Machine-learning estimates, not calculations

Hf0.5Zr0.5O2 in hafnia's polar orthorhombic form, with Hf and Zr in alternate (001) planes, single O interstitial with the La_Zr substitutional defect as its nearest neighbour
functional: ML-predicted HSE06
remark: shallow levels aren't counted
transition level above valence band (+1/-1): 1.19 eV

C [Fd-3m], tin on the carbon site next to titanium replacing a carbon atom
functional: ML-estimated HSE06
remark: shallow levels aren't counted
E(+2/+1) − E_VBM: 0.29 eV

4H-SiC, nearest-neighbor pair of a Ti atom occupying a C site and La on the Si site
functional: ML-predicted HSE06
remark: shallow levels aren't counted
ε(0/-1) referenced to the valence band edge: 1.79 eV

β-Ga2O3, complex of barium at a gallium site and the gallium vacancy
functional: ML-HSE06
remark: shallow levels aren't counted
ε(-1/-2) above the valence band maximum: 2.24 eV

monoclinic ZrO2 [P21/c], La on Zr's site next to W on Zr's site
functional: ML-predicted HSE06
remark: shallow levels aren't counted
thermodynamic +1/0 level above the valence band: 3.17 eV

wurtzite AlN, Na on Al's site next to interstitial Fe
functional: ML-predicted HSE06
remark: shallow levels aren't counted
transition level above valence band (0/-1): 2.46 eV

α-Al2O3, Sn atom occupying an Al site paired with an extra, interstitial H atom
functional: ML-HSE06
remark: shallow levels aren't counted
-1/-2 ionization level above the VBM: 6.6 eV

HfO2 [Pca21], 1NN complex of an interstitial O atom with Mg occupying one Hf site
functional: ML-estimated HSE06
remark: shallow levels aren't counted
transition level for -2/-4 relative to the VBM: 2.72 eV

cubic BN, C_i-K_i complex
functional: ML-estimated HSE06
remark: shallow levels aren't counted
+2/+1 level relative to the VBM: 1.4 eV

sinoite (Si2N2O), F at a site normally held by O as a nearest neighbour of one Se atom in place of a host N atom
functional: ML-predicted HSE06
remark: shallow levels aren't counted
position of the +2/0 level above the VBM: 2.9 eV

zircon, ZrSiO4, nearest-neighbor pair of a Re atom occupying a Zr site and Al on the Si site
functional: ML-estimated HSE06
remark: shallow levels aren't counted
transition level above valence band (+2/+1): 2.32 eV

diamond cubic Si, iron substituting for silicon beside silver at a silicon site
functional: surrogate HSE06
remark: shallow levels aren't counted
ε(0/-1) − E_V: 0.66 eV

HfSiO4 [I41/amd], Re_Si-Y_Hf pair
functional: estimated HSE06
remark: shallow levels aren't counted
transition level for +1/0 relative to the VBM: 3.12 eV